* KSrF3 (space group Pm-3m): ML-r²SCAN double refraction 0.000
* GeO3Rb2 (space group P21/c, No. 14): ML-r²SCAN double refraction 0.034
* CuCo2(SiO4)2 (space group P-1): ML-HSE06 double refraction 0.145
* CuFeO3SeSr2 (space group Pnma, No. 62): ML-r2SCAN and PBEsol+U double refraction 0.160